Estimates from a network trained on simulations for possibly hypothetical materials (not first-principles results):

crystal	functional	remark	result
Cd<sub>x</sub>Hg<sub>1−x</sub>Se (x = 0.75)/Cd<sub>x</sub>Mg<sub>1−x</sub>Te (x = 0.125) interface grown on CdS<sub>0.0625</sub>Te<sub>0.9375</sub>(001)	ML-HSE06+SOC	this method failed a lab check	valence band offset ΔE<sub>v</sub> (positive if lower in Cd<sub>0.125</sub>Mg<sub>0.875</sub>Te) 0.2 eV
In<sub>x</sub>Ga<sub>1−x</sub>As (x = 0.8125)/InAs interface grown on GaSb(001)	ML-HSE06+SOC	this method failed a lab check	valence band offset ΔE<sub>v</sub> (positive if lower in InAs) 0.1 eV
AlP<sub>1−x</sub>Sb<sub>x</sub> (x = 0.3125)/Al<sub>0.8125</sub>Ga<sub>0.1875</sub>As<sub>0.625</sub>Sb<sub>0.375</sub> interface grown on AlAs(001)	ML-HSE06+SOC	this method failed a lab check	valence band offset ΔE<sub>v</sub> (positive if lower in Al<sub>0.8125</sub>Ga<sub>0.1875</sub>As<sub>0.625</sub>Sb<sub>0.375</sub>) -0.4 eV
In<sub>0.125</sub>Al<sub>0.625</sub>Ga<sub>0.25</sub>As<sub>0.5</sub>Sb<sub>0.5</sub>/In<sub>0.625</sub>Al<sub>0.125</sub>Ga<sub>0.25</sub>As interface grown on MgS<sub>0.3125</sub>Te<sub>0.6875</sub>(001)	ML-HSE06+SOC	this method failed a lab check	valence band offset ΔE<sub>v</sub> (positive if lower in In<sub>0.625</sub>Al<sub>0.125</sub>Ga<sub>0.25</sub>As) 0.1 eV
In<sub>0.5625</sub>Al<sub>0.1875</sub>Ga<sub>0.25</sub>As<sub>0.8125</sub>P<sub>0.1875</sub>/Al<sub>0.5</sub>Ga<sub>0.5</sub>As<sub>0.3125</sub>Sb<sub>0.6875</sub> interface grown on InP(110)	ML-HSE06+SOC	this method failed a lab check	valence band offset ΔE<sub>v</sub> (positive if lower in Al<sub>0.5</sub>Ga<sub>0.5</sub>As<sub>0.3125</sub>Sb<sub>0.6875</sub>) -0.6 eV
Si<sub>1−x</sub>Ge<sub>x</sub> (x = 0.0625)/ZnS<sub>0.375</sub>Se<sub>0.3125</sub>Te<sub>0.3125</sub> interface grown on Si<sub>0.71875</sub>Ge<sub>0.28125</sub>(110)	ML-HSE06+SOC	this method failed a lab check	valence band offset ΔE<sub>v</sub> (positive if lower in ZnS<sub>0.375</sub>Se<sub>0.3125</sub>Te<sub>0.3125</sub>) 0.3 eV
Al<sub>x</sub>Ga<sub>1−x</sub>As (x = 0.5625)/In<sub>x</sub>Al<sub>1−x</sub>P (x = 0.75) interface grown on GaAs(001)	ML-HSE06+SOC	this method failed a lab check	valence band offset ΔE<sub>v</sub> (positive if lower in In<sub>0.75</sub>Al<sub>0.25</sub>P) 0.2 eV
Zn<sub>0.0625</sub>Mg<sub>0.9375</sub>S<sub>0.75</sub>Se<sub>0.25</sub>/Al<sub>0.75</sub>Ga<sub>0.25</sub>P<sub>0.6875</sub>Sb<sub>0.3125</sub> interface grown on GaAs(110)	ML-HSE06+SOC	this method failed a lab check	valence band offset ΔE<sub>v</sub> (positive if lower in Al<sub>0.75</sub>Ga<sub>0.25</sub>P<sub>0.6875</sub>Sb<sub>0.3125</sub>) -2.2 eV
In0.5625Ga0.4375As/AlAs0.0625P0.75Sb0.1875 on InAs(001)	ML-HSE06+SOC	this method failed a lab check	valence band offset ΔE<sub>v</sub> (positive if lower in AlAs<sub>0.0625</sub>P<sub>0.75</sub>Sb<sub>0.1875</sub>) 0.2 eV
In0.75Ga0.25As/In0.4375Al0.5625As0.5P0.5 on In0.375Al0.625As(001)	ML-HSE06+SOC	this method failed a lab check	valence band offset ΔE<sub>v</sub> (positive if lower in In<sub>0.4375</sub>Al<sub>0.5625</sub>As<sub>0.5</sub>P<sub>0.5</sub>) 0.6 eV
Ga<sub>0.75</sub>Al<sub>0.25</sub>As<sub>0.375</sub>P<sub>0.625</sub>/GaSb interface grown on GaSb(001)	ML-HSE06+SOC	this method failed a lab check	valence band offset ΔE<sub>v</sub> (positive if lower in GaSb) -0.5 eV
Al0.0625Ga0.9375As0.375P0.625/In0.4375Ga0.5625P on InP(001)	ML-HSE06+SOC	this method failed a lab check	valence band offset ΔE<sub>v</sub> (positive if lower in In<sub>0.4375</sub>Ga<sub>0.5625</sub>P) 0.3 eV
ZnS<sub>1−x</sub>Se<sub>x</sub> (x = 0.875)/CdSe interface grown on GaAs(001)	ML-HSE06+SOC	this method failed a lab check	valence band offset ΔE<sub>v</sub> (positive if lower in CdSe) -0.3 eV
Zn<sub>0.4375</sub>Mg<sub>0.5625</sub>S<sub>0.6875</sub>Te<sub>0.3125</sub>/Zn<sub>x</sub>Mg<sub>1−x</sub>S (x = 0.4375) interface grown on GaAs(001)	ML-HSE06+SOC	this method failed a lab check	valence band offset ΔE<sub>v</sub> (positive if lower in Zn<sub>0.4375</sub>Mg<sub>0.5625</sub>S) 1.3 eV
AlAs<sub>1−x</sub>P<sub>x</sub> (x = 0.125)/In<sub>x</sub>Al<sub>1−x</sub>As (x = 0.25) interface grown on AlAs(110)	ML-HSE06+SOC	this method failed a lab check	valence band offset ΔE<sub>v</sub> (positive if lower in In<sub>0.25</sub>Al<sub>0.75</sub>As) -0.3 eV
GaAs<sub>1−x</sub>Sb<sub>x</sub> (x = 0.75)/InAs interface grown on InAs(110)	ML-HSE06+SOC	this method failed a lab check	valence band offset ΔE<sub>v</sub> (positive if lower in InAs) 0.5 eV
In<sub>0.6875</sub>Al<sub>0.25</sub>Ga<sub>0.0625</sub>As/AlAs<sub>1−x</sub>Sb<sub>x</sub> (x = 0.5625) interface grown on InP(001)	ML-HSE06+SOC	this method failed a lab check	valence band offset ΔE<sub>v</sub> (positive if lower in AlAs<sub>0.4375</sub>Sb<sub>0.5625</sub>) -0.1 eV
Zn<sub>x</sub>Cd<sub>1−x</sub>Se (x = 0.5625)/MgSe<sub>1−x</sub>Te<sub>x</sub> (x = 0.25) interface grown on In<sub>0.25</sub>Al<sub>0.75</sub>Sb(001)	ML-HSE06+SOC	this method failed a lab check	valence band offset ΔE<sub>v</sub> (positive if lower in MgSe<sub>0.75</sub>Te<sub>0.25</sub>) 0.4 eV
Hg<sub>0.25</sub>Cd<sub>0.75</sub>Se<sub>0.0625</sub>Te<sub>0.9375</sub>/In<sub>0.25</sub>Al<sub>0.75</sub>As<sub>0.75</sub>Sb<sub>0.25</sub> interface grown on GaSb(110)	ML-HSE06+SOC	this method failed a lab check	valence band offset ΔE<sub>v</sub> (positive if lower in In<sub>0.25</sub>Al<sub>0.75</sub>As<sub>0.75</sub>Sb<sub>0.25</sub>) 0.2 eV
AlAs/AlAs<sub>1−x</sub>P<sub>x</sub> (x = 0.8125) interface grown on GaP(001)	ML-HSE06+SOC	this method failed a lab check	valence band offset ΔE<sub>v</sub> (positive if lower in AlAs<sub>0.1875</sub>P<sub>0.8125</sub>) 0.6 eV
In<sub>x</sub>Ga<sub>1−x</sub>As (x = 0.6875)/In<sub>0.6875</sub>Al<sub>0.125</sub>Ga<sub>0.1875</sub>As<sub>0.3125</sub>P<sub>0.6875</sub> interface grown on InP(001)	ML-HSE06+SOC	this method failed a lab check	valence band offset ΔE<sub>v</sub> (positive if lower in In<sub>0.6875</sub>Al<sub>0.125</sub>Ga<sub>0.1875</sub>As<sub>0.3125</sub>P<sub>0.6875</sub>) 0.3 eV
ZnSe/Zn<sub>x</sub>Cd<sub>1−x</sub>S (x = 0.375) interface grown on GaAs(001)	ML-HSE06+SOC	this method failed a lab check	valence band offset ΔE<sub>v</sub> (positive if lower in Zn<sub>0.375</sub>Cd<sub>0.625</sub>S) 0.6 eV
MgS/Hg<sub>x</sub>Mg<sub>1−x</sub>S (x = 0.0625) interface grown on Ge(001)	ML-HSE06+SOC	this method failed a lab check	valence band offset ΔE<sub>v</sub> (positive if lower in Hg<sub>0.0625</sub>Mg<sub>0.9375</sub>S) -0.3 eV
In<sub>x</sub>Al<sub>1−x</sub>P (x = 0.6875)/GaP<sub>1−x</sub>Sb<sub>x</sub> (x = 0.25) interface grown on InAs(001)	ML-HSE06+SOC	this method failed a lab check	valence band offset ΔE<sub>v</sub> (positive if lower in GaP<sub>0.75</sub>Sb<sub>0.25</sub>) -0.7 eV
Al<sub>x</sub>Ga<sub>1−x</sub>As (x = 0.5625)/Zn<sub>x</sub>Mg<sub>1−x</sub>S (x = 0.1875) interface grown on GaAs(001)	ML-HSE06+SOC	this method failed a lab check	valence band offset ΔE<sub>v</sub> (positive if lower in Zn<sub>0.1875</sub>Mg<sub>0.8125</sub>S) 2.2 eV
In0.75Al0.25As0.375Sb0.625/In0.25Al0.75Sb on AlP(001)	ML-HSE06+SOC	this method failed a lab check	valence band offset ΔE<sub>v</sub> (positive if lower in In<sub>0.25</sub>Al<sub>0.75</sub>Sb) 0.1 eV
Zn<sub>x</sub>Mg<sub>1−x</sub>S (x = 0.75)/In<sub>0.625</sub>Al<sub>0.1875</sub>Ga<sub>0.1875</sub>P interface grown on Zn<sub>0.625</sub>Cd<sub>0.375</sub>Se(001)	ML-HSE06+SOC	this method failed a lab check	valence band offset ΔE<sub>v</sub> (positive if lower in In<sub>0.625</sub>Al<sub>0.1875</sub>Ga<sub>0.1875</sub>P) -0.9 eV
Hg<sub>x</sub>Cd<sub>1−x</sub>S (x = 0.6875)/InAs interface grown on GaAs(001)	ML-HSE06+SOC	this method failed a lab check	valence band offset ΔE<sub>v</sub> (positive if lower in InAs) -0.9 eV
InAs<sub>1−x</sub>P<sub>x</sub> (x = 0.1875)/InP<sub>1−x</sub>Sb<sub>x</sub> (x = 0.6875) interface grown on GaSb(110)	ML-HSE06+SOC	this method failed a lab check	valence band offset ΔE<sub>v</sub> (positive if lower in InP<sub>0.3125</sub>Sb<sub>0.6875</sub>) -0.7 eV
ZnSe<sub>1−x</sub>Te<sub>x</sub> (x = 0.0625)/In<sub>0.25</sub>Al<sub>0.75</sub>As<sub>0.3125</sub>P<sub>0.6875</sub> interface grown on GaAs(001)	ML-HSE06+SOC	this method failed a lab check	valence band offset ΔE<sub>v</sub> (positive if lower in In<sub>0.25</sub>Al<sub>0.75</sub>As<sub>0.3125</sub>P<sub>0.6875</sub>) -0.1 eV
ZnS<sub>1−x</sub>Te<sub>x</sub> (x = 0.0625)/Al<sub>0.5625</sub>Ga<sub>0.4375</sub>As<sub>0.125</sub>P<sub>0.875</sub> interface grown on InP(110)	ML-HSE06+SOC	this method failed a lab check	valence band offset ΔE<sub>v</sub> (positive if lower in Al<sub>0.5625</sub>Ga<sub>0.4375</sub>As<sub>0.125</sub>P<sub>0.875</sub>) -0.4 eV
In0.5Al0.1875Ga0.3125As/Cd0.8125Mg0.1875Se on In0.375Al0.3125Ga0.3125As(001)	ML-HSE06+SOC	this method failed a lab check	valence band offset ΔE<sub>v</sub> (positive if lower in Cd<sub>0.8125</sub>Mg<sub>0.1875</sub>Se) 0.8 eV